Machine-learning estimates, not calculations

orthorhombic Hf3AlN(001) with an orthorhombic FeAl3Si2(100) overlayer / ML-estimated r²SCAN+rVV10 / work of separation 2.79 J/m²